Machine-learning estimates, not calculations

formula; space group; case; theory; migration barrier [eV]
GaP; F-43m; Re_Ga–V_Ga pair with charge +1, zinc-blende; surrogate HSE06; 2.52